Estimated by a model fitted to DFT

At the ML-predicted HSE06 level, interstitial Cl next to interstitial Cu in diamond cubic Si [Fd-3m] (remark: shallow levels aren't counted) shows a transition level above valence band (+1/0) of 0.7 eV.
According to ML-estimated HSE06, the chlorine interstitial next to an oxygen interstitial (Cl<sub>i</sub>–O<sub>i</sub>) in cubic yttria has a binding energy (positive if they attract) (Cl_i(0) + O_i(-2) → Cl_i–O_i(-2)) of 0.33 eV.